Sr2Ge7O16 (space group R-3, rhombohedral), Sr vacancy diffusion, ion charge: 2, path: the easiest
functional: ML-r2SCAN on a learned potential's paths
migration barrier: 1.81 eV

Pnma K2SO4(001) on R-3m Ca2AsI(10-14)
functional: ML-r2SCAN+rVV10 with HSE06 band edges
valence offset (film less substrate): -4.24 eV

amorphous Hf0.5Sn0.5O1.22N0.52 on 4H-SiC
functional: ML-r2SCAN with hybrid band edges
remark: a learned potential made the glass; this method failed a lab check
electron barrier: -0.96 eV

a-SiO2/a-HfO2 interface with Lu–Ra oxide interlayer (cation ratio 50:50, total cation dose 3.6×10¹⁴ cm⁻²)
functional: ML-DFT (r2SCAN)
remark: a learned potential made the glass; this method failed a lab check; the HfO2 is largely crystalline
threshold shift: -0.687 V

ZnxCd1−xSe (x = 0.4375)/In0.0625Al0.375Ga0.5625As heterojunction grown on InP(001)
functional: ML-HSE06 + spin-orbit coupling
remark: this method failed a lab check
electron barrier from the first layer into the second: 0.39 eV

LiCa4AuPt2 (space group I4/mcm, tetragonal), (101) facet
functional: ML-DFT (r2SCAN)
work function: 2.80 eV

Sc(0001)/BiOCl monolayer contact
functional: ML-r2SCAN+rVV10 with HSE06 band edges
remark: this method failed a lab check
electron barrier: 0.40 eV

W2OsGa (space group P4/nmm), (100) surface
functional: ML-DFT (r2SCAN)
work function: 4.46 eV